Estimates, from a fitted model

# ML-estimated melting point [kelvin]; ML-estimated average atomic volume [Å³]
RbP₃: 789 29.1
Te₂SI₂: 556 35.1
Lu2Mn2O5: 2143 12.83
CuSb: 805 19.56
CaYbCoO₃: 1882 12.48
SbH₂: 313 17.53
SbIO: 747 25.4
K₃LaI₆: 825 45.7